Machine-learning estimates, not calculations

Within ML-estimated r2SCAN+rVV10, I-42d CuInS2(101) on F-43m ZnSe(110) is found to have a work per unit area to separate the interface into two free surfaces of 0.39 J m-2.
Within ML-estimated r2SCAN+rVV10, P63/mmc Ta4AlC3(0001) on P42/mnm RuO2(110) is found to have a work per unit area to separate the interface into two free surfaces of 4.61 J m-2.